Predictions of a model fitted to DFT for real and hypothetical materials (not simulated directly).

ZrTiMnAsPd₄ (Amm2), (010) surface / ML-r2SCAN / surface formation energy 1.45 J m⁻²